| Crystal | Space group | System | Functional | Formation energy of a pair of neighbouring anti-site defects [eV] |
|---|---|---|---|---|
| Au3NbS4 | P-43m | Au and Nb on each other's sites, charge: 0 | ML-DFT-r2SCAN | 3.39 |
| Au4 Ba1 Cu9 | I4/mcm | pair of Au_Ba and Ba_Au antisite defects, charge: 0 | ML-DFT-r2SCAN | 3.34 |
| Ag3 As1 S4 | I-42m | pair of As_Ag and Ag_As antisite defects, charge: 0 | ML-DFT-r2SCAN | 1.92 |
| double perovskite NaGdMgWO₆ | - | pair of Gd_Na and Na_Gd antisite defects, charge: 0 | ML-r2SCAN+U | 1.03 |
| As2Se3 | R-3m | As and Se on each other's sites, charge: 0 | ML-r2SCAN+rVV10 | 1.00 |
| MnNiRhSn | I-4m2 | Mn and Sn on each other's sites, charge: 0 | ML-DFT-r2SCAN | 0.85 |
| Ir1 O6 Sc2 Zn1 | P2₁ | pair of Ir_Zn and Zn_Ir antisite defects, charge: 0 | ML-DFT-r2SCAN | 0.55 |
| Ga4 Ru1 Zn1 | I4/mcm | pair of Zn_Ga and Ga_Zn antisite defects, charge: 0 | ML-DFT-r2SCAN | 0.25 |
| samarium tin oxide Sm2Sn2O7 | Fd-3m | Sm and Sn on each other's sites, charge: 0 | ML-DFT-r2SCAN | 3.27 |
| Al14 H12 In1 N5 O8 | Aea2 | pair of N_O and O_N antisite defects, charge: 0 | ML-r2SCAN+rVV10 | 0.27 |
| Ga1 Hf3 Mg2 Pt4 | P-4m2 | pair of Ga_Hf and Hf_Ga antisite defects, charge: 0 | ML-DFT-r2SCAN | 0.97 |
| SrNb(BO3)2 | P-1 | B and Sr on each other's sites, charge: 0 | ML-DFT-r2SCAN | 5.75 |
| Cr23 Ge2 Sn3 | Pm | pair of Cr_Sn and Sn_Cr antisite defects, charge: 0 | ML-DFT-r2SCAN | 0.78 |
| Sc2Fe3Al | P63/mmc | Fe and Al on each other's sites, charge: 0 | ML-DFT-r2SCAN | 0.75 |
| Mg1 Se1 | F-43m | pair of Mg_Se and Se_Mg antisite defects, charge: 0 | ML-r2SCAN+rVV10 | 8.50 |
| Ga3 N4 P1 | Cm | pair of Ga_P and P_Ga antisite defects, charge: 0 | ML-DFT-r2SCAN | 0.54 |
| Ba7 Ca1 O24 Ti8 | P-1 | pair of Ba_Ti and Ti_Ba antisite defects, charge: 0 | ML-DFT-r2SCAN | 5.23 |
| AuScO2 | R-3m | Au and Sc on each other's sites, charge: 0 | ML-DFT-r2SCAN | 4.56 |
| Sc4Os7Ge6 | Im-3m | Ge and Os on each other's sites, charge: 0 | ML-DFT-r2SCAN | 1.20 |
| As2 La4 Se1 Si1 | P2/m | pair of As_Si and Si_As antisite defects, charge: 0 | ML-r2SCAN+rVV10 | -0.09 |
| V12AlAs3 | Pmmm | V and As on each other's sites, charge: 0 | ML-DFT-r2SCAN | 0.91 |
| TbMnSn | Pnma | Mn and Sn on each other's sites, charge: 0 | ML-DFT-r2SCAN | 1.87 |
| Fe1 N2 O6 | P2₁/c | pair of N_Fe and Fe_N antisite defects, charge: 0 | ML-DFT-r2SCAN | 3.70 |
| La1 Mg7 | Immm | pair of La_Mg and Mg_La antisite defects, charge: 0 | ML-DFT-r2SCAN | 0.99 |
| Ru40 Si39 W1 | I4/m | pair of Ru_W and W_Ru antisite defects, charge: 0 | ML-DFT-r2SCAN | 0.04 |
| Ca2 Mn1 Ru2 Sn2 | P2/c | pair of Mn_Sn and Sn_Mn antisite defects, charge: 0 | ML-DFT-r2SCAN | 1.17 |
| Co4 Se5 Zn1 | R3m | pair of Co_Zn and Zn_Co antisite defects, charge: 0 | ML-r2SCAN+rVV10 | 0.12 |
| Ge5 Mg1 Sc4 | P4/mmm | pair of Mg_Sc and Sc_Mg antisite defects, charge: 0 | ML-DFT-r2SCAN | 0.07 |
| Y1 Zr5 | P6/mmm | pair of Y_Zr and Zr_Y antisite defects, charge: 0 | ML-DFT-r2SCAN | 0.47 |
| Cu1 F5 Mg1 | C2/c | pair of Cu_Mg and Mg_Cu antisite defects, charge: 0 | ML-DFT-r2SCAN | 0.85 |
| Mg3CaSe4 | P-43m | Mg and Ca on each other's sites, charge: 0 | ML-r2SCAN+rVV10 | -0.11 |
| CrNi6Ga | P4/mmm | Ni and Ga on each other's sites, charge: 0 | ML-DFT-r2SCAN | 0.22 |